Q: What does ML-r2SCAN meta-GGA give for a LaOs₂/diamond(110) Schottky contact?
A: The interface energy E_int is 3.5 J m⁻².

Task: estimate the ML-r2SCAN meta-GGA result for a ZrNi₂Si₂/O-terminated diamond(110) Schottky contact.
Answer: interface energy E_int -2.6 J m⁻²

Task: estimate the ML-r2SCAN meta-GGA result for a ScNiGa₂/diamond(100) Schottky contact.
Answer: interface energy E_int 3.8 J m⁻²

Task: estimate the ML-r2SCAN meta-GGA result for a Fe₃Ge/InGaAs₂(001) Schottky contact.
Answer: interface energy E_int 1.9 J m⁻²

Q: What does ML-r2SCAN meta-GGA give for a WNi₄/Ga₂AsP(001) Schottky contact?
A: The interface energy E_int is 0.6 J m⁻².

Task: estimate the ML-r2SCAN meta-GGA result for a Sr/AlAs(110) Schottky contact.
Answer: interface energy E_int -1.7 J m⁻²

Task: estimate the ML-r2SCAN meta-GGA result for PtSn4 on ZnO(000-1).
Answer: interface energy E_int 0.9 J m⁻²

Task: estimate the ML-r2SCAN meta-GGA result for a HfRh/ZnS(110) Schottky contact.
Answer: interface energy E_int 0.1 J m⁻²

Task: estimate the ML-r2SCAN meta-GGA result for a TiAl/CdTe(001) Schottky contact.
Answer: interface energy E_int 0.6 J m⁻²

Q: What does ML-r2SCAN meta-GGA give for W on Ga2AsP(110)?
A: The interface energy E_int is 1.8 J m⁻².

Task: estimate the ML-r2SCAN meta-GGA result for a GdB₆/Si(111) Schottky contact.
Answer: interface energy E_int 1.2 J m⁻²

Task: estimate the ML-r2SCAN meta-GGA result for Ga on InAs(110).
Answer: interface energy E_int 0.5 J m⁻²